Estimates, from a fitted model

# ML-estimated E_g [electron volts]; ML-estimated modulus of rigidity [GPa]; ML-estimated energy of formation [eV per atom]; ML-estimated total thermal conductivity [W m⁻¹ K⁻¹]; ML-estimated atomic volume Ω [Å^3]
Tm(AgTe)₃: 0.56, 16.2, -0.61, 0.419, 27
MoO2.9F0.1: 2.76, 36.1, -1.95, 3.39, 13.6
Y₃Al₂.₆Fe₂.₄O₁₂: 2.58, 89, -3.12, 6.6, 11.2
KSbAs₂S₆: 2.08, 10.3, -0.43, 0.89, 25
trigonal BaCu₂Si₀.₉Ge₀.₁Se₄ (P3₂21, No. 154): 2.45, 24.6, -0.92, 0.69, 24
KTiVO₅: 2.42, 39.8, -2.77, 2.37, 14.3
TePb₁.₆Sn₀.₄Se: 0.08, 24.5, -0.41, 0.98, 31
CuBi(PTe₃)₂: 0.60, 13.2, -0.09, 1.13, 30
La0.9Y2.1InGe0.5S7: 2.31, 30.4, -1.80, 0.89, 22
SnAl2O5 (Cmcm): 5.41, 91, -2.86, 7.3, 10.8
TmMg₂AlSe₅: 2.74, 27.6, -1.55, 1.30, 23
KAl₅CaO₉: 6.13, 45.8, -3.33, 3.44, 13.1
Mg10SiSb8: 0.88, 17.4, -0.41, 1.78, 27
CaTmBrO₂: 5.71, 35.9, -3.38, 3.34, 18.0
Sr₀.₁Ba₀.₉HF: 4.47, 22.0, -2.40, 1.67, 19.1
Cs₂SnI₂.₉₂Br₃.₀₈: 1.63, 5.5, -1.25, 0.408, 40
Na₂.₅₅Tl₀.₄₅CuSnSe₄: 1.49, 12.5, -0.77, 0.51, 25
TiBr5: 2.29, 4.32, -1.15, 0.78, 35
Eu₂WO₅: 1.93, 50, -3.01, 2.30, 14.5
Cs₂CdSi₃Se₈: 2.83, 9.9, -0.91, 0.57, 30
CBr₁.₂Cl₂.₈: 4.52, 4.23, -0.24, 1.20, 28
Bi₄.₃Tb₁.₅ReO₃₂.₇: 2.24, 12.2, -0.77, 1.57, 17.2
CsScTe₂: 1.78, 17.6, -1.46, 1.16, 36
Sr2SnSe4: 1.85, 16.6, -1.49, 0.94, 30